# Properties predicted by machine learning for real and hypothetical materials

ML-r2SCAN+rVV10 predicts that cubic ScAuSn(110) on top of hexagonal Mg(0001) (remark: this method failed a lab check) has a work of separation per unit area of 1.79 J/m².

ML-r2SCAN+rVV10 gives rhombohedral MgB₉N(0001) on top of tetragonal NbAs(001) (remark: this method failed a lab check) a work of separation per unit area of 4.21 J/m².

ML-r2SCAN+rVV10 gives cubic Na₂Se(110) on top of hexagonal BN(0001) (remark: this method failed a lab check) a work of separation per unit area of 0.26 J/m².

ML-r2SCAN+rVV10 gives hexagonal La(0001) on top of 3C-Ag(110) (remark: this method failed a lab check) a work of separation per unit area of 2.26 J/m².

ML-r2SCAN+rVV10 gives cubic K₂Se(110) on top of GeAs₂S₄(0001) [R3̄m] (remark: this method failed a lab check) a work of separation per unit area of 0.31 J/m².

ML-r2SCAN+rVV10 gives orthorhombic ZnSiN₂(100) on top of rhombohedral Sb₂Te₂Se(0001) (remark: this method failed a lab check) a work of separation per unit area of 0.41 J/m².

ML-r2SCAN+rVV10 predicts that hexagonal K₃Bi(0001) on top of hexagonal Mg(101̄1) (remark: this method failed a lab check) has a work of separation per unit area of 0.47 J/m².

ML-r2SCAN+rVV10 gives D019 Ti₃Al(101̄0) on top of orthorhombic AlInN₂(100) [wurtzite (11-20)] (remark: this method failed a lab check) a work of separation per unit area of 3.64 J/m².

ML-r2SCAN+rVV10 predicts that tetragonal PdHg(110) on top of hexagonal Pt₂Ge(101̄1), fit 2 (remark: this method failed a lab check) has a work of separation per unit area of 2.43 J/m².

ML-r2SCAN+rVV10 predicts that trigonal MgCl₂(0001) on top of half-Heusler ThNiSn(100) (remark: this method failed a lab check) has a work of separation per unit area of 0.24 J/m².

ML-r2SCAN+rVV10 gives hexagonal Ti₂AlC(0001) on top of monoclinic TaS₃(001) (remark: this method failed a lab check) a work of separation per unit area of 4.02 J/m².

ML-r2SCAN+rVV10 gives P4132 Ta3Al2C(110) on Fd-3m NdMg2(111) (remark: this method failed a lab check) a work of separation per unit area of 2.83 J/m².

ML-r2SCAN+rVV10 predicts that D0a Cu₃Al(001) on top of body-centered cubic W(110) (remark: this method failed a lab check) has a work of separation per unit area of 4.18 J/m².

ML-r2SCAN+rVV10 predicts that orthorhombic PtO₂(010) on top of cubic PbSe(100), fit 2 (remark: this method failed a lab check) has a work of separation per unit area of 1.41 J/m².

ML-r2SCAN+rVV10 predicts that orthorhombic Cs₂Se₃(110) on top of cubic BaSe(100) (remark: this method failed a lab check) has a work of separation per unit area of 0.30 J/m².

ML-r2SCAN+rVV10 gives tetragonal MoO₂(100) on top of monoclinic LaTaO₄(100), fit 3 (remark: this method failed a lab check) a work of separation per unit area of 0.63 J/m².

ML-r2SCAN+rVV10 gives rhombohedral GeTe(112̄0) on top of cubic CaO(100) (remark: this method failed a lab check) a work of separation per unit area of 0.48 J/m².

ML-r2SCAN+rVV10 predicts that hexagonal Ti₂AlC(0001) on top of orthorhombic GeAsSe(001), fit 2 (remark: this method failed a lab check) has a work of separation per unit area of 2.91 J/m².

ML-r2SCAN+rVV10 predicts that tetragonal TiAlN₂(001) [rock salt (100)] on top of cubic Si(111) (remark: this method failed a lab check) has a work of separation per unit area of 2.26 J/m².

ML-r2SCAN+rVV10 gives tetragonal FePt(100) on top of α-GaF₃(101̄4) (remark: this method failed a lab check) a work of separation per unit area of 1.50 J/m².

ML-r2SCAN+rVV10 predicts that hexagonal NiSb(101̄1) on top of rhombohedral InGaZnO₄(112̄0) (remark: this method failed a lab check) has a work of separation per unit area of 1.47 J/m².

ML-r2SCAN+rVV10 predicts that cubic BAs(100) on top of tetragonal CuAlSe₂(103) (remark: this method failed a lab check) has a work of separation per unit area of 1.58 J/m².

ML-r2SCAN+rVV10 predicts that orthorhombic TlF(100) on top of orthorhombic AlGaN₂(010) [wurtzite (10-10)], fit 2 (remark: this method failed a lab check) has a work of separation per unit area of 0.53 J/m².

ML-r2SCAN+rVV10 predicts that tetragonal MgF₂(110) on top of zircon-type TbAsO₄(100) (remark: this method failed a lab check) has a work of separation per unit area of 0.96 J/m².

ML-r2SCAN+rVV10 predicts that fcc Cu(110) on top of hexagonal InGaO₃(112̄0) (remark: this method failed a lab check) has a work of separation per unit area of 1.71 J/m².

ML-r2SCAN+rVV10 gives P-3m1 MgBr2(0001) on Pmmn Ag3Sn(001) (remark: this method failed a lab check) a work of separation per unit area of 0.30 J/m².

ML-r2SCAN+rVV10 predicts that γ-Li₃PO₄(101) on top of trigonal Si₃N₄(101̄0) (remark: this method failed a lab check) has a work of separation per unit area of 2.09 J/m².

ML-r2SCAN+rVV10 gives rhombohedral NaYS₂(101̄4) on top of monoclinic Ga₂O₃(100) (remark: this method failed a lab check) a work of separation per unit area of 0.82 J/m².

ML-r2SCAN+rVV10 gives bixbyite Dy₂O₃(110) on top of tetragonal TaMoN(001) (remark: this method failed a lab check) a work of separation per unit area of 1.55 J/m².

ML-r2SCAN+rVV10 gives hexagonal BeO(101̄0) on top of tetragonal SrTiN₂(001) (remark: this method failed a lab check) a work of separation per unit area of 1.03 J/m².

ML-r2SCAN+rVV10 gives tetragonal CdZnTe₂(100) [zincblende (110)] on top of rhombohedral AlF₃(011̄2) (remark: this method failed a lab check) a work of separation per unit area of 0.40 J/m².

ML-r2SCAN+rVV10 gives cubic Mg₂Sn(111) on top of sodalite-type Ca₄Al₆O₁₃(100) (remark: this method failed a lab check) a work of separation per unit area of 1.11 J/m².